Approximate values: calculated results with some random noise added.

The approximate HSE06 ΔE_seg (bulk Ge → interface) for P in place of Ge or Si at the interface of Ge on Si(110) (1.59×10¹⁴ per cm²) is -0.06 eV.
Entry for F4̄3m InP(110) grown on P6₃/mmc BN(0001): approximate r2SCAN+rVV10 with HSE06 band edges band offset CBM(InP) − CBM(BN) = about -3.06 eV.
If you need the band offset VBM(GeSe) − VBM(HfSeS) for 1L-HfSeS/1L-GeSe (remark: this method failed a lab check: barrier for holes), approximate r2SCAN+rVV10 with HSE06 band edges gives about 1.46 eV.
In approximate r2SCAN, the charge-state transition level (−/2−) referenced to the VBM associated with Zn on Si's site next to interstitial O in diamond cubic Si (Fd-3m) is about 0.5 eV.
The hole barrier height that approximate r2SCAN+rVV10 with HSE06 band edges assigns to a film of Pm3̄m MgPd(111) on P3̄m1 Pd₃P₂S₈(0001) (remark: this method failed a lab check: a barrier's change between two metals on one substrate) is about 2.00 eV.
If approximate r2SCAN is used for a Fe₃Ir/SiO₂ stack (remark: a learned potential made the glass), the resulting work per unit area to separate the interface without relaxation is about 1.60 J/m^2.
Entry for Al in place of Ge or Si at the interface of Si0.5Ge0.5 on Si(110) (0.6×10¹⁴ per cm²) (remark: the alloy is an ordered stand-in): approximate r2SCAN interfacial segregation energy relative to bulk Si₀.₅Ge₀.₅ = -0.08 eV.
The band offset VBM(ZrNBr) − VBM(BiBrTe) obtained with approximate r2SCAN+rVV10 with HSE06 band edges for 1L-BiBrTe/1L-ZrNBr (remark: this method failed a lab check: barrier for holes) is -0.8 eV.
The approximate dielectric-dependent hybrid + SOC band offset VBM(Sr₀.₅Ca₀.₅Hf₀.₅Sn₀.₅O₃) − VBM(LaGa₀.₂₅Sc₀.₇₅O₃) for Sr₀.₅Ca₀.₅Hf₀.₅Sn₀.₅O₃/LaGa₀.₂₅Sc₀.₇₅O₃ on LaGa₀.₂₅Sc₀.₇₅O₃(001) is -0.4 eV.
The binding energy E_b for neutral pair from neutral constituents (> 0 is attractive) for the complex formed by an O substitutional on S and a Ti substitutional on Mo in 2H-molybdenum disulfide, according to approximate HSE06, is 0.61 eV.
This section concerns the complex formed by a Ga substitutional on Ti and interstitial H in rutile titanium dioxide (remark: sensitive to the host's soft mode), whose binding energy E_b for Fermi level at the host's own trapped electron's level (> 0 is attractive) in approximate HSE06 is 0.31 eV.
